Properties predicted by machine learning for possibly hypothetical materials:

Calculations on a-Ti–Si–Sb–Te (13 at.% Ti, 44 at.% Si, 21 at.% Sb and 22 at.% Te) with ML-r²SCAN+rVV10 (remark: a learned potential made the glass) yield a mass per unit volume of 4.51 g/cm³. With ML-r²SCAN+rVV10, we obtain for amorphous B74Ir26 oxynitride with 62% N (remark: a learned potential made the glass) a mass per unit volume of 4.83 g/cm³. Calculations on a-Si-Zr-O-N (cation ratio Si:Zr = 92:8, N/(N+O) = 0.07) with ML-r²SCAN+rVV10 (remark: a learned potential made the glass) yield a mass per unit volume of 2.47 g/cm³. With ML-r²SCAN+rVV10, we obtain for a-Ge₀.₇Mg₀.₁₅B₀.₁Al₀.₀₅Ox (remark: a learned potential made the glass) a mass per unit volume of 3.74 g/cm³. With ML-r²SCAN+rVV10, we obtain for amorphous Ni59La41 oxide (remark: a learned potential made the glass) a mass per unit volume of 6.15 g/cm³. With ML-r²SCAN+rVV10, we obtain for a-Hf₀.₅₃Ca₀.₄₇Ox (remark: a learned potential made the glass) a mass per unit volume of 6.54 g/cm³. Calculations on a-Si-Y-B-O-N (cation ratio Si:Y:B = 46:43:11, N/(N+O) = 0.63) with ML-r²SCAN+rVV10 (remark: a learned potential made the glass) yield a mass per unit volume of 4.01 g/cm³. With ML-r²SCAN+rVV10, we obtain for a-Ta₀.₆₄Sn₀.₂₂W₀.₁₄Ox (remark: a learned potential made the glass) a mass per unit volume of 7.03 g/cm³. Calculations on a-Ge–Te–Se–S (41 at.% Ge, 20 at.% Te, 15 at.% Se and 24 at.% S) with ML-r²SCAN+rVV10 (remark: a learned potential made the glass) yield a mass per unit volume of 4.35 g/cm³. Calculations on amorphous Co–Al–W alloy (63 at.% Co, 34 at.% Al and 3 at.% W) with ML-r²SCAN (remark: a learned potential made the glass) yield a mass per unit volume of 7.17 g/cm³. Calculations on amorphous Al45Si43Zr12 oxide with ML-r²SCAN+rVV10 (remark: a learned potential made the glass) yield a mass per unit volume of 2.98 g/cm³. With ML-r²SCAN+rVV10, we obtain for amorphous zirconium silicon oxide (Si/(Zr+Si) = 0.35) (remark: a learned potential made the glass) a mass per unit volume of 4.34 g/cm³. Calculations on amorphous La61Fe39 with ML-r²SCAN (remark: a learned potential made the glass) yield a mass per unit volume of 6.46 g/cm³. With ML-r²SCAN+rVV10, we obtain for amorphous Ti48Si42Ge10 oxide (remark: a learned potential made the glass) a mass per unit volume of 3.02 g/cm³. With ML-r²SCAN+rVV10, we obtain for a-Zn-Si-B-Al-O-N (cation ratio Zn:Si:B:Al = 46:42:8:4, N/(N+O) = 0.46) (remark: a learned potential made the glass) a mass per unit volume of 3.76 g/cm³. With ML-r²SCAN, we obtain for amorphous W–Nb–Mo–Si alloy (50 at.% W, 29 at.% Nb, 9 at.% Mo and 12 at.% Si) (remark: a learned potential made the glass) a mass per unit volume of 13.26 g/cm³.